Approximate values from a learned model for possibly hypothetical materials

Within ML-DFT-r2SCAN, Zn2InAsS6 (space group Cmc21, no. 36) is found to have a phonon free energy Fph(200 K) of 16.8 meV atom⁻¹. BiAlRh2S6 (space group P21/m) was studied in ML-r2SCAN shifted to the HSE06 gap, where its long-wavelength refractive index equals 3.26. Sc2GaAl intermetallic (space group P4/mmm, no. 123) was studied in ML-DFT-r2SCAN, where its stiffness matrix element C13 equals 74 GPa. the magnesium cadmium zinc fluoride MgCdZnF6 (space group P1, no. 1) was studied in ML-DFT-r2SCAN, where its maximum shear piezoelectric coefficient d equals 6.7 pC/N. Within ML-DFT-r2SCAN, the hafnium aluminum copper phosphide HfAlCu2P4 (space group Imm2, no. 44) is found to have a first (lowest) plasmon energy of 19.1 eV. Within ML-DFT-r2SCAN, MgNiRuMn intermetallic (space group F-43m, no. 216) is found to have an ε2 at 1.25 eV excluding the intraband (Drude) term of 35.3. the yttrium neptunium telluride YNpTe (space group P4/nmm, no. 129) was studied in ML-r2SCAN+rVV10, where its volume magnetization μ0M equals 0.127 T. Within ML-r2SCAN+rVV10 shifted to the HSE06 gap, YbSc3O4F4 (space group Amm2, no. 38) is found to have a theoretical maximum power conversion efficiency of a 0.5 μm thick solar cell from direct absorption of 0.1 %. Within ML-DFT-r2SCAN, CsPtAuS3 (space group P1) is found to have a below-bandgap Fresnel reflectance of 0.171. Within ML-DFT-r2SCAN, YMg5Fe6Sn6Rh (space group P2/m, no. 10) is found to have a Fermi-level density of states of 0.396 per eV per atom. Within ML-r2SCAN+rVV10 shifted to the HSE06 gap, CsKTiAg2Se4 (space group P21, no. 4) is found to have a birefringence in the long-wavelength limit of 0.057. Within ML-r2SCAN+rVV10, C8Br8N2S (space group P-1, no. 2) is found to have a me* (DOS) of 4.0 m₀. Within ML-DFT-r2SCAN, BaTeS2O8 (space group C2/m, no. 12) is found to have a stiffness matrix element C13 of 21 GPa. Within ML-DFT-r2SCAN, Sc8Pt3PSe4 (space group R-3m, no. 166) is found to have an atomic volume of 20.4 A^3/atom. Within ML-r2SCAN+rVV10, Ca3SrTe4 (space group P3m1) is found to have a Pugh ratio (K/G) of 2.07. Within ML-DFT-r2SCAN, the lead thallium manganese sulfide PbTl2MnS4 (space group I-42m, no. 121) is found to have a stiffness matrix element C13 of 22 GPa. Within ML-DFT-r2SCAN, Sn2OF2 (space group P42/nmc, no. 137) is found to have a r2SCAN gap without SOC of 2.57 eV. Within ML-r2SCAN, of the electrons alone, at long wavelengths, ZnLa2TiN4 (space group Pmn21) is found to have a Δn of 0.131. Within ML-r2SCAN shifted to the HSE06 gap, the potassium sodium zirconium oxide K3NaZr2O6 (space group C2/m, no. 12) is found to have a theoretical maximum power conversion efficiency of a 0.5 μm thick solar cell from direct absorption of 0.0 %. Fe2Pt9Co intermetallic (space group P4/mmm, no. 123) was studied in ML-DFT-r2SCAN, where its electrical resistivity times electron MFP equals 10.1 ×10⁻¹⁶ Ω m². Within ML-r2SCAN+rVV10 with HSE06 band edges, the cubic GeTe(110)/orthorhombic Sb2S3(100) interface is found to have a conduction band lineup (GeTe measured from Sb2S3) of -0.08 eV. Within ML-r2SCAN+rVV10 shifted to the HSE06 gap, the lithium sodium cerium chloride LiNaCeCl6 (space group P-31c, no. 163) is found to have a direct optical absorption coefficient α at λ = 589 nm of 0.0 per μm. Sc2PtCuAl4 intermetallic (space group P-6c2, no. 188) was studied in ML-DFT-r2SCAN, where its elastic anisotropy index Aᵁ equals 0.246. C2RuPdZn6 (space group P21/m, no. 11) was studied in ML-DFT-r2SCAN, where its R at λ = 450 nm equals 48.5 %. TiGa4O8 (space group C2/m) was studied in ML-DFT-HSE06, where its Δn equals 0.156. Within ML-DFT-r2SCAN, CuAl4As3SSe (space group Imm2) is found to have an atomic volume of 21.9 A^3/atom. amorphous Fe46Y20Co19Ga15 was studied in ML-DFT-r2SCAN (remark: a learned potential made the glass), where its average CN equals 11.9. Within ML-DFT-r2SCAN, Ca2Sc18Cu3Ag3Pd15 (space group Pmc21) is found to have a lowest bare plasma energy over all polarisations of 2.19 eV. Within ML-DFT-HSE06, Rb6Li4Zr2TiSe11 (space group C2/m) is found to have an estimated smallest direct gap including spin–orbit coupling (SOC) of 1.72 eV. Within ML-r2SCAN+rVV10, Hf6NaAl2 (space group P-62m) is found to have a crystallographic density Dx of 10.2 g/cm3. Within ML-DFT-r2SCAN, the barium hafnium germanide Ba4Hf3Ge (space group Pmm2, no. 25) is found to have an average sound velocity of 1.58 km s⁻¹. La12BeGa4Te12 (space group C2/m) was studied in ML-r2SCAN+rVV10, where its wavelength of the dip in R(λ) equals 560 nm.